Neural-network predictions (not simulated directly):

crystal & space group & system & theory & result \\
\hline
PbMg$_2$O$_4$ & P$\bar{1}$ & - & ML-r²SCAN+rVV10 & mean lattice thermal conductivity with one isotope of each element at 300 K by the Boltzmann equation in r2SCAN 6.5 W/(m K) \\
LaPO4 & P1 & temperature: 300 & ML-r²SCAN & mean lattice thermal conductivity with one isotope of each element at 300 K by the Boltzmann equation in r2SCAN 2.57 W/(m K) \\
HgLiAsO$_4$ & C2 & - & ML-r²SCAN & mean lattice thermal conductivity with one isotope of each element at 300 K by the Boltzmann equation in r2SCAN 2.68 W/(m K) \\
ordered Cs$_{0.5}$Rb$_{0.5}$ReF$_5$ & Cmc2$_1$ & temperature: 300 & ML-r²SCAN & mean lattice thermal conductivity with one isotope of each element at 300 K by the Boltzmann equation in r2SCAN 0.52 W/(m K) \\
Mg5SrN4 & Pmmn & at 300 K & ML-r²SCAN & isotopically pure lattice thermal conductivity 5.5 W/(m K) \\
Y$_3$O$_4$Br & Cmcm & temperature: 300 & ML-r²SCAN & mean lattice thermal conductivity with one isotope of each element at 300 K by the Boltzmann equation in r2SCAN 6.2 W/(m K) \\
CeMgSbN & P4/nmm & at 300 K & ML-r²SCAN & isotopically pure lattice thermal conductivity 6.2 W/(m K) \\
TiNa$_2$O$_3$ & Cmce & temperature: 300 & ML-r²SCAN & mean lattice thermal conductivity with one isotope of each element at 300 K by the Boltzmann equation in r2SCAN 4.5 W/(m K) \\
Mo$_{10}$NiTiO$_{16}$ & P2$_1$/c & - & ML-r²SCAN & mean lattice thermal conductivity with one isotope of each element at 300 K by the Boltzmann equation in r2SCAN 11.2 W/(m K) \\
Ga$_2$ZnTe$_4$ & I$\bar{4}$ & - & ML-r²SCAN+rVV10 & mean lattice thermal conductivity with one isotope of each element at 300 K by the Boltzmann equation in r2SCAN 5.9 W/(m K) \\
CdMg$_2$HfBa$_2$Se$_7$ & P$\bar{6}$m2 & at T = 300 K & ML-r²SCAN+rVV10 & isotopically pure lattice thermal conductivity 1.21 W/(m K) \\
Ba2Sr3Hf3Zr2F30 & Cc & at 300 K & ML-r²SCAN & isotopically pure lattice thermal conductivity 0.77 W/(m K) \\
RaZr(PO4)2 & P41212 & at 300 K & ML-r²SCAN & isotopically pure lattice thermal conductivity 1.42 W/(m K) \\
triclinic MnH10C8O12 & P-1 & 300 K & ML-r²SCAN+U & isotopically pure lattice thermal conductivity 2.13 W/(m K) \\
ScAlH$_2$O$_2$ & I$\bar{4}$2d & temperature: 300 & ML-r²SCAN & mean lattice thermal conductivity with one isotope of each element at 300 K by the Boltzmann equation in r2SCAN 16.8 W/(m K) \\
W$_7$Sc$_{16}$O$_{46}$ & C2/m & at T = 300 K & ML-r²SCAN+U & isotopically pure lattice thermal conductivity 4.9 W/(m K) \\